Machine-learning estimates, not calculations

1. Y3Al5O12 [Ia-3d], -1 state of Br_i, garnet: estimated r2SCAN activation energy for migration 1.06 eV
2. TiO2 [P42/mnm], Co(i) with charge +2, rutile: ML-r2SCAN hopping barrier for long-range diffusion 0.9 eV
3. BN [P63/mmc], Ru interstitial, q = +1, hexagonal: ML-predicted r2SCAN migration enthalpy 0.48 eV
4. ZnSe [F-43m], hafnium migration by the interstitial mechanism, zinc-blende, charge 0: ML-r2SCAN migration barrier 1.33 eV
5. ZrSiO4 [I41/amd], Se(O) diffusing via V(O) [0], zircon-type: ML-estimated r2SCAN energy barrier for diffusion (excluding formation) 4.12 eV
6. rock-salt TiC, W_Ti–V_Ti pair: ML-estimated r2SCAN rate-limiting migration barrier 5.55 eV
7. SiC [P63mc], Ni_Si bound to a nearest-neighbour Si vacancy in the 0 charge state, 4H: estimated r2SCAN long-range migration barrier 4.29 eV
8. HfZrO4 [Pc], mobile interstitial Fe in charge state +2, ordered ferroelectric: ML-predicted r2SCAN diffusion barrier 2.33 eV
9. zinc-blende AlAs, interstitially diffusing C in the +2 charge state: ML-estimated HSE06 migration barrier 0.99 eV
10. β-Si3N4, Re atom at an interstitial site with charge +1: ML-predicted r2SCAN migration barrier 0.83 eV
11. wurtzite AlN, Sr_Al–V_Al pair [-4]: ML-HSE06 rate-limiting migration barrier 3.01 eV
12. ZrO2 [P21/c], Mn(Zr) diffusing via V(Zr), q = -1, monoclinic: surrogate r2SCAN migration energy 2.75 eV
13. hafnon, HfSiO4, Ar atom at an interstitial site, q = 0: estimated r2SCAN migration barrier 0.14 eV
14. wurtzite zinc monoxide [P63mc, No. 186], migration of the vanadium interstitial, 4+ charge state: ML-predicted r2SCAN migration barrier 1.41 eV
15. InGaAs2 [P-4m2], Se(As) diffusing via V(As) in the 0 charge state, ordered zinc-blende: ML-estimated r2SCAN migration energy 2.47 eV
16. bixbyite Sc2O3, F_int carrying total charge +1: estimated HSE06 long-range migration barrier 2.67 eV
17. SnO [P4/nmm], Ti migration by the interstitial mechanism, tetragonal, charge +1: ML-r2SCAN rate-limiting migration barrier 1.1 eV
18. monoclinic HfO2, Cr in interstitial configuration [+2]: estimated HSE06 diffusion barrier 2.95 eV
19. InP [F-43m], interstitial nitrogen diffusion, zinc-blende, charge -1: ML-predicted r2SCAN migration barrier 1.59 eV
20. GaP [F-43m], N migration by the interstitial mechanism, zinc-blende, charge +1: ML-estimated HSE06 energy barrier for diffusion (excluding formation) 1.59 eV
21. zinc-blende ZnTe, He atom at an interstitial site, q = 0: estimated HSE06 energy barrier for diffusion (excluding formation) 0.63 eV
22. GaN [P63mc], interstitial P in charge state +1, wurtzite: estimated r2SCAN migration enthalpy 1.18 eV
23. SiGe, B in interstitial configuration with charge 0, ordered zinc-blende: ML-estimated HSE06 migration enthalpy 0.81 eV
24. In2O3 [Ia-3], Ru in interstitial configuration, q = 0, bixbyite: ML-estimated r2SCAN long-range migration barrier 1.52 eV